All values below are estimates from a machine-learned model of what the named method would give, not calculations or measurements. Some random noise has been added.

According to ML-estimated r2SCAN+rVV10, the relaxed interfacial work of separation for baddeleyite-structured ZrO2(111) coated with In(101), with Mg at 10.8 atoms per nm² at the boundary (remark: this method failed a lab check: a work of adhesion's change between two substrates) equals 1.1 J/m^2.
For Ni(111) on ZrN(110) with 9.0 F atoms per square nanometre where the two meet (remark: not checked against measurements), the ML-estimated DFT (r2SCAN) relaxed work of separation (cost per unit area of detaching the film, with the impurity on the more favourable face) is 0.18 J/m^2.
The table lists the ML-estimated r2SCAN+rVV10 work of separation (relaxed separated slabs minus the joined interface, per unit area, with the impurity on its preferred side) for an overlayer of Os(0001) on CaF2(111) with Si at an areal density of 7.9 nm^-2 at the buried interface (remark: this method failed a lab check: a work of adhesion's change between two substrates) as 0.5 J/m^2.
Turning to polar orthorhombic hafnia-structured ZrO2(210) covered first with S at a dose of 9.5e14 cm^-2 and then with Sn(100) (remark: this method failed a lab check: a work of adhesion's change between two substrates), the ML-estimated r2SCAN+rVV10 relaxed interfacial work of separation amounts to about 0.61 J/m^2.
We report the ML-estimated DFT (r2SCAN) interfacial work of separation for Ga(010)/polar orthorhombic hafnia-structured ZrO2(110) with 5.4 S atoms per square nanometre between film and substrate (remark: not checked against measurements) as 0.88 J/m^2.
Next is Tl(0001) on MgB2(10-11) with 13.6 F atoms per square nanometre between them (remark: this method has passed no lab check, and failed one on pairs that react), where ML-estimated r2SCAN+rVV10 puts the relaxed work of separation at 0.7 J/m^2.
Turning to the Sn(100)/B-terminated ScB2(11-21) stack with Ti at a dose of 1.1e15 cm^-2 between the layers (remark: this method has passed no lab check, and failed one on pairs that react), the ML-estimated r2SCAN+rVV10 work of separation after relaxation amounts to 3.1 J/m^2.
ML-estimated DFT (r2SCAN) relaxed separation work (lower of the values for leaving the impurity on the film or on the substrate) for NiGe(011) coated with RuAl(110), with 8.4 atoms of B per square nanometre at the boundary (remark: not checked against measurements): 2.61 J/m^2.
The ML-estimated r2SCAN+rVV10 functional places the relaxed work of adhesion for Y(0001) on Mo-terminated Mo2B(001) with a sheet density of 5.4e14 Si atoms per cm² where the two meet (remark: this method has passed no lab check, and failed one on pairs that react) at about 3.8 J/m^2.
